Estimates for ideal, clean interfaces

Al(111) on Si-ended V3Si(111) (A15 structure) was studied in ML-predicted r2SCAN+rVV10 (remark: this method has passed no lab check, and failed one on pairs that react), where its work of separation equals 2.83 J/m².
Within ML-predicted r2SCAN+rVV10, the Nb₂Se₃ (10-1)/Mo₂C (010) interface is found to have a work of separation of 1.94 J/m².
R3m InSe(0001) on R-3m TlErS2(0001) was studied in ML-predicted r2SCAN+rVV10, where its work of separation equals 0.2 J/m².
Within ML-predicted r2SCAN+rVV10, P42/mnm ZnF2(101) on R-3m Sr3V2O8(0001) is found to have a work of separation of 0.88 J/m².
Fm-3m Ca(110) on Fm-3m KH(110) was studied in ML-predicted r2SCAN+rVV10 (remark: this method failed a lab check: work of separation), where its work of separation equals 0.77 J/m².
Pnnm CrB4(101) on Fm-3m Al(110) was studied in ML-predicted r2SCAN+rVV10, where its work of separation equals 2.37 J/m².
I41/amd WB(001) on P42/mnm FeGa3(001) was studied in ML-predicted r2SCAN+rVV10 (remark: this method failed a lab check: work of separation), where its work of separation equals 2.99 J/m².
Within ML-predicted r2SCAN+rVV10, I-4 Ni3P(110) on P6/mmm TiB2(10-12) is found to have a work of separation of 3.67 J/m².
Within ML-predicted r2SCAN+rVV10, the Cs₂PtCl₆ (111)/CaCd₂P₂ (0001) interface is found to have a work of separation of 0.5 J/m².
the TiAl (101)–CeO₂ (110) interface was studied in ML-predicted r2SCAN+rVV10 (remark: this method failed a lab check: a work of adhesion's change between two substrates), where its work of separation equals 2.28 J/m².
Within ML-predicted r2SCAN+rVV10, the ErAs (100)/Ni₃P (110) interface is found to have a work of separation of 1.98 J/m².
Within ML-predicted r2SCAN+rVV10, the BaZnOS (110)/SrMg₂Sb₂ (10-11) interface is found to have a work of separation of 1.21 J/m².
Within ML-predicted r2SCAN+rVV10, the Ag₃PS₄ (010)/RbLaS₂ (0001) interface is found to have a work of separation of 0.27 J/m².
the Ru (0001)/Ni₃N (10-11) interface was studied in ML-predicted r2SCAN+rVV10, where its work of separation equals 4.34 J/m².
the TiN (100)/CaTe (100) interface was studied in ML-predicted r2SCAN+rVV10 (remark: this method failed a lab check: work of separation), where its work of separation equals 0.49 J/m².
CuZn(110) on AlF3(01−12) (rhombohedral trifluoride structure) was studied in ML-predicted r2SCAN+rVV10 (remark: this method failed a lab check: a work of adhesion's change between two substrates), where its work of separation equals 0.28 J/m².
the RuGe (100)/hexagonal CdS (11-20) interface was studied in ML-predicted r2SCAN+rVV10, where its work of separation equals 1.31 J/m².
R-3m Sb(0001) on R-3m B(10-11) was studied in ML-predicted r2SCAN+rVV10 (remark: this method failed a lab check: work of separation), where its work of separation equals 1.86 J/m².
Within ML-predicted r2SCAN+rVV10, the LuMg (100)/YZn (100) interface is found to have a work of separation of 3.33 J/m².
the Ba₃GeO (010)/CdO (100) interface was studied in ML-predicted r2SCAN+rVV10, where its work of separation equals 1.05 J/m².
Fm-3m Au(100) on I4/mmm Li2CN2(100) was studied in ML-predicted r2SCAN+rVV10 (remark: this method failed a lab check: work of separation), where its work of separation equals 0.62 J/m².
Within ML-predicted r2SCAN+rVV10, Im-3m V(111) on P-3m1 SrMg2As2(0001) (remark: this method failed a lab check: work of separation) is found to have a work of separation of 2.53 J/m².
Within ML-predicted r2SCAN+rVV10, the Pt₂Ge₃ (201)/fcc Co (100) interface is found to have a work of separation of 3.49 J/m².
Within ML-predicted r2SCAN+rVV10, Fd-3m La2Sn2O7(100) on I4/mmm Sr2ZnN2(001) is found to have a work of separation of 1.62 J/m².